# Estimates from a network trained on simulations

crystal & theory & remark & W_sep [J/m2] \\
\hline
double-layer VGaTe4 & ML-r2SCAN+rVV10 & this method failed a lab check & 0.32 \\
double-layer TiP & ML-r2SCAN+rVV10 & this method failed a lab check & 0.42 \\
double-layer CrOI & ML-r2SCAN+rVV10 & this method failed a lab check & 0.27 \\
bilayer MnS & ML-r2SCAN+rVV10 & this method failed a lab check & 0.38 \\
double-layer ZrBr & ML-r2SCAN+rVV10 & this method failed a lab check & 0.28 \\
double-layer NbTe2Br2 & ML-r2SCAN+rVV10 & this method failed a lab check & 0.24 \\
double-layer Hg3AsSe4I & ML-r2SCAN+rVV10 & this method failed a lab check & 0.31 \\
double-layer PbBi2Te4 & ML-r2SCAN+rVV10 & this method failed a lab check & 0.31 \\
bilayer SnPO3F & ML-r2SCAN+rVV10 & this method failed a lab check & 0.31 \\
double-layer CaAsTe3 & ML-r2SCAN+rVV10 & this method failed a lab check & 0.30 \\
double-layer GaTe & ML-r2SCAN+rVV10 & this method failed a lab check & 0.23 \\
bilayer Nb3I8 & ML-r2SCAN+rVV10 & this method failed a lab check & 0.25 \\
double-layer MgBr2 & ML-r2SCAN+rVV10 & this method failed a lab check & 0.17 \\
double-layer VFeTe4 & ML-r2SCAN+rVV10 & this method failed a lab check & 0.37 \\
bilayer InNH3F3 & ML-r2SCAN+rVV10 & this method failed a lab check & 0.53 \\
bilayer Ni3Si4O10(OH)2 & ML-r2SCAN+rVV10 & this method failed a lab check & 0.29 \\
double-layer MnSe2 & ML-r2SCAN+rVV10 & this method failed a lab check & 0.32 \\
double-layer FeCl2 & ML-r2SCAN+rVV10 & this method failed a lab check & 0.21 \\
double-layer Pb5S2I6 & ML-r2SCAN+rVV10 & this method failed a lab check & 0.22 \\
double-layer ScS3 & ML-r2SCAN+rVV10 & this method failed a lab check & 0.34 \\
double-layer AgCSO3F3 & ML-r2SCAN+rVV10 & this method failed a lab check & 0.15 \\
double-layer PtTeSe & ML-r2SCAN+rVV10 & this method failed a lab check & 0.39 \\
bilayer NiC2N2Te2 & ML-r2SCAN+rVV10 & this method failed a lab check & 0.26 \\
double-layer Li2WS4 & ML-r2SCAN+rVV10 & this method failed a lab check & 0.18 \\